Estimates, from a fitted model

Columns: ML-estimated band gap [electron volts]; ML-estimated thermal conductivity [W/(m K)]; ML-estimated formation enthalpy per atom [eV/atom]; ML-estimated Debye temperature [K]; ML-estimated bulk modulus [GPa]
BiAsS | 0.58 1.0 -0.22 198 49
Na0.05Li0.95CdBO3 | 4.21 2.7 -2.18 412 90
Ta0.94Se0.06IrSn | 1.66 6.7 -0.54 289 180
La1.5Ge0.5CO4 | 4.44 2.0 -2.78 378 100
Sr0.06Ca2.94N2 | 1.75 3.4 -0.92 457 80
PbFBr0.45I0.55 | 3.04 0.52 -1.59 137 32
KCuGe0.15Sn0.85Se3 | 1.27 0.68 -0.69 181 25
KCu2Sb2Se5 | 1.20 0.8 -0.43 186 29